Predictions of a model fitted to DFT for materials that may not exist

Calculations on Al$_{3}$VO$_{7}$ (C2) with ML-DFT (r2SCAN) yield an electronic permittivity of 3.58.
With ML-hybrid DFT (HSE06), we obtain for Na$_{4}$CdP$_{2}$ (R$\bar{3}$m) an electronic permittivity of 5.20.
With ML-r2SCAN and HSE06, we obtain for In(NH$_{3}$)F$_{3}$ (R3c) an electronic permittivity of 2.35.
With ML-HSE06, on the structure from r2SCAN+rVV10, we obtain for Rb4ZnTe5 (Ibam) an electronic permittivity in HSE06 of 4.96.
With ML-r2SCAN+U and PBEsol+U, we obtain for Mn3ClF5 (Cmmm) an electronic permittivity of 2.77.
Calculations on ordered MgSe$_{0.5}$S$_{0.5}$ (Pmmn) with ML-DFT (r2SCAN) yield an electronic permittivity by r2SCAN of 5.39.
Calculations on ScTiVO5 (Cm) with ML-hybrid DFT (HSE06) yield an electronic permittivity of 4.72.
Calculations on ordered Mg$_{0.2}$Zn$_{0.8}$Se (I$\bar{4}$) with ML-hybrid DFT (HSE06) yield an electronic permittivity of 5.63.
With ML-r2SCAN+U and HSE06, we obtain for Na$_{2}$NiAlF$_{7}$ (Pnma) an electronic permittivity of 1.96.
With ML-DFT (r2SCAN), we obtain for CsRbHfO3 (C2/c) an electronic permittivity by r2SCAN of 3.11.
Calculations on BiSbS$_{3}$ (Pnma) with ML-r2SCANh yield an electronic permittivity of 10.2.
Calculations on Mg$_{3}$ScBe$_{12}$Ge$_{3}$P$_{12}$N$_{3}$ (I$\bar{4}$m2) with ML-DFT (r2SCAN) yield an electronic permittivity of 8.4.
Calculations on Y$_{3}$AgSiSe$_{7}$ (R3) with ML-hybrid DFT (HSE06) yield an electronic permittivity of 7.30.
With ML-DFT (r2SCAN), we obtain for Zn$_{13}$Ga$_{2}$O$_{16}$ (P2$_{1}$/c) an electronic permittivity of 4.20.
Calculations on NiMg$_{2}$F$_{6}$ (P$\bar{3}$m1) with ML-DFT (r2SCAN) yield an electronic permittivity by r2SCAN of 2.19.
With ML-hybrid DFT (HSE06), we obtain for C$_{15}$H$_{18}$N$_{2}$O (P$\bar{1}$) an electronic permittivity of 2.81.
With ML-DFT (r2SCAN), we obtain for Sr$_{5}$(AsO$_{4}$)$_{3}$Cl (C2/c) an electronic permittivity of 2.97.
Calculations on Tl$_{3}$SbS$_{4}$ (I$\bar{4}$3m) with ML-hybrid DFT (HSE06) yield an electronic permittivity of 6.78.
With ML-r2SCAN and r2SCAN+rVV10, we obtain for RaCd$_{2}$AsP$_{5}$ (C2/c) an electronic permittivity of 9.8.
Calculations on Ni5GeO8 (C2/m) with ML-DFT (r2SCAN) yield an electronic permittivity of 7.07.
Calculations on Ca2Fe2(CO3)5 (P1) with ML-hybrid DFT (HSE06) yield an electronic permittivity of 2.89.
With ML-hybrid DFT (HSE06), we obtain for Ba3W2O9 (R-3m) an electronic permittivity of 3.98.
Calculations on Sc$_{3}$Al$_{5}$O$_{12}$ (Ia$\bar{3}$d) with ML-r2SCANh yield an electronic permittivity of 3.51.
Calculations on Cu$_{2}$Ge$_{3}$Te$_{3}$Se (P2$_{1}$) with ML-DFT (r2SCAN) yield an electronic permittivity by r2SCAN of 22.0.